Machine-learning estimates, not calculations

Compound	Symmetry	Case	Functional	Remark	Result
cubic Y2O3	Ia-3, No. 206	vacancy–As complex (V_Y–As_O)	ML-estimated HSE06	-	binding energy (isolated defects minus complex) for As_O× + V_Y′′′ → (As_O–V_Y)′′′ 1.48 eV
ferroelectric orthorhombic HfO2	-	Y–P complex (Y_Hf–P_Hf)	ML-HSE06	shallow levels aren't counted	(2+/+) charge transition level above the VBM 0.51 eV
molybdenite (MoS2)	P63/mmc, No. 194	Ti–Ga complex (Ti_Mo–Ga_Mo)	ML-HSE06	-	binding energy (isolated defects minus complex) for Ga_Mo′′ + Ti_Mo′ → (Ga_Mo–Ti_Mo)′′′ -0.41 eV
4H-SiC	-	N–K complex (N_i–K_i)	surrogate HSE06	shallow levels aren't counted	(2+/+) charge transition level below the CBM 2.67 eV
monoclinic InGaZnO4	P2/m, No. 10	vacancy–Si complex (V_Ga–Si_In), modeled as an ordered alloy	ML-HSE06	shallow levels aren't counted	(2+/+) charge transition level above the VBM 0.16 eV
HfZrO4	Pc	K on Zr's site next to Sr on Hf's site, an ordered alloy	ML-estimated HSE06	-	binding energy (isolated defects minus complex) for Fermi level in the middle of the gap -0.62 eV
diamond-cubic Ge	Fd-3m, No. 227	N–In complex (N_i–In_Ge)	ML-HSE06	shallow levels aren't counted	(0/-) charge transition level below the CBM 0.09 eV
cubic diamond (C)	-	vacancy–Ru complex (V_C–Ru_C)	surrogate HSE06	shallow levels aren't counted	(+/0) charge transition level above the VBM 1.77 eV
hafnon (HfSiO4)	-	Ti–Cu complex (Ti_Hf–Cu_Si)	surrogate HSE06	-	binding energy (isolated defects minus complex) for Cu_Si• + Ti_Hf× → (Cu_Si–Ti_Hf)• 0.4 eV
ZnTe	F-43m	Re on Zn's site next to interstitial Li	ML-estimated HSE06	shallow levels aren't counted	(2+/+) charge transition level above the VBM 0.74 eV
ZrO2	P42/nmc	K migration by the interstitial mechanism, tetragonal, charge +1	ML-predicted r²SCAN	-	migration barrier 1.42 eV
rutile (TiO2)	-	Fe–vacancy complex (Fe_i–V_O)	ML-HSE06	-	binding energy (isolated defects minus complex) for V_O• + Fe_i• → (V_O–Fe_i)•• 0.35 eV